Estimated by a model fitted to DFT

estimated r2SCAN+rVV10 run on rock-salt InTe(100) on an orthorhombic CsO(010) substrate (remark: this method failed a lab check: work of separation) finished: ideal work of separation = 0.49 J m-2
estimated r2SCAN+rVV10 run on ZnO(101̄0) (wurtzite type) with a Ce(111) overlayer (remark: this method failed a lab check: a work of adhesion's change between two substrates) finished: ideal work of separation = 2.04 J m-2
estimated r2SCAN+rVV10 run on BaF₂(111) (fluorite type) with an Ir(111) overlayer (remark: this method failed a lab check: a work of adhesion's change between two substrates) finished: ideal work of separation = 0.59 J m-2
estimated r2SCAN+rVV10 run on P213 FeSi(110) on Fm-3m LaP(100) finished: ideal work of separation = 1.78 J m-2
estimated r2SCAN+rVV10 run on NiAl(110) on Sn-ended CaSnO3(010) (orthorhombic perovskite structure) (remark: this method failed a lab check: a work of adhesion's change between two substrates) finished: ideal work of separation = 2.23 J m-2
estimated r2SCAN+rVV10 run on WO₃(1̄01) (monoclinic tungsten trioxide type) with a Li(110) overlayer (remark: this method failed a lab check: a work of adhesion's change between two substrates) finished: ideal work of separation = 2.07 J m-2
estimated r2SCAN+rVV10 run on rhombohedral RbTmO₂(0001) on a rhombohedral RbDyO₂(101̄4) substrate finished: ideal work of separation = 0.26 J m-2
estimated r2SCAN+rVV10 run on fcc Rh(100) on a tetragonal Nb₃Si₂(100) substrate finished: ideal work of separation = 5.52 J m-2
estimated r2SCAN+rVV10 run on delafossite PtCoO₂(0001) on a tetragonal Hf₂Ge(101) substrate finished: ideal work of separation = 5.75 J m-2
estimated r2SCAN+rVV10 run on tetragonal CaHI(001) on an orthorhombic SrN₆(011) substrate finished: ideal work of separation = 0.2 J m-2
estimated r2SCAN+rVV10 run on cubic TbHg(110) on a CsCl-type YbIn(111) substrate finished: ideal work of separation = 1.88 J m-2
estimated r2SCAN+rVV10 run on hexagonal Ti₂GaC(0001) on a cubic CaS(100) substrate (remark: this method failed a lab check: work of separation) finished: ideal work of separation = 1.36 J m-2
estimated r2SCAN+rVV10 run on cubic YbHg(100) on a fcc Cu(110) substrate finished: ideal work of separation = 2.83 J m-2
estimated r2SCAN+rVV10 run on tetragonal Sr₄As₂O(001) on a cubic Cu₃NbS₄(100) substrate finished: ideal work of separation = 1.09 J m-2
estimated r2SCAN+rVV10 run on orthorhombic Zr₂Se(010) on a fcc Co(110) substrate finished: ideal work of separation = 3.79 J m-2
estimated r2SCAN+rVV10 run on CoSi₂(111) (fluorite type) with a Pt(001) overlayer (remark: this method has passed no lab check, and failed one on pairs that react) finished: ideal work of separation = 4.58 J m-2
estimated r2SCAN+rVV10 run on Im-3m Li(110) on Pm-3m TbZn(110) finished: ideal work of separation = 1.57 J m-2
estimated r2SCAN+rVV10 run on CrB-type TaB(111) on a cubic SrO(100) substrate (remark: this method failed a lab check: work of separation) finished: ideal work of separation = 1.39 J m-2
estimated r2SCAN+rVV10 run on bcc Mo(100) on a HfO₂(010) [Pbca] substrate (remark: this method failed a lab check: work of separation) finished: ideal work of separation = 2.53 J m-2
estimated r2SCAN+rVV10 run on hexagonal Sc₅Si₃(0001) on a trigonal Ge₂As₂Te₅(0001) substrate (remark: this method failed a lab check: work of separation) finished: ideal work of separation = 2.44 J m-2
estimated r2SCAN+rVV10 run on α-Pt₂Si(101) on a tetragonal MnIr(112) substrate finished: ideal work of separation = 3.45 J m-2
estimated r2SCAN+rVV10 run on rhombohedral Ni₃C(011̄2) on an orthorhombic GeS(100) substrate (remark: this method failed a lab check: work of separation) finished: ideal work of separation = 2.57 J m-2
estimated r2SCAN+rVV10 run on MAX-phase Ti₂GaN(0001) on a trigonal Mg₄Ta₂O₉(0001) substrate (remark: this method failed a lab check: work of separation) finished: ideal work of separation = 2.52 J m-2
estimated r2SCAN+rVV10 run on trigonal HfTe₂(0001) on a rock-salt PaAs(100) substrate finished: ideal work of separation = 0.68 J m-2
estimated r2SCAN+rVV10 run on hexagonal MgTe(101̄0) on a rhombohedral Ga₂O₃(101̄1) substrate finished: ideal work of separation = 1.29 J m-2
estimated r2SCAN+rVV10 run on fcc Au(100) on a rhombohedral AlF₃(101̄4) substrate (remark: this method failed a lab check: work of separation) finished: ideal work of separation = 0.35 J m-2
estimated r2SCAN+rVV10 run on orthorhombic LaFeO₃(100) on an antiperovskite Na₃OCl(110) substrate finished: ideal work of separation = 0.87 J m-2
estimated r2SCAN+rVV10 run on hexagonal LaZn₅(112̄1) on an orthorhombic V₂B₃(010) substrate finished: ideal work of separation = 3.48 J m-2
estimated r2SCAN+rVV10 run on Pm-3m CsCl(110) on Fm-3m Rb2O(111) finished: ideal work of separation = 0.25 J m-2
estimated r2SCAN+rVV10 run on cubic TmAu(100) on a cubic HfO₂(110) substrate (remark: this method failed a lab check: work of separation) finished: ideal work of separation = 2.35 J m-2
estimated r2SCAN+rVV10 run on Fm-3m ZrO2(111) on R-3m SnSb2Te4(0001) finished: ideal work of separation = 0.34 J m-2
estimated r2SCAN+rVV10 run on 1T-PdTe₂(0001) on a cubic Nb₃Al₂C(110) substrate finished: ideal work of separation = 1.94 J m-2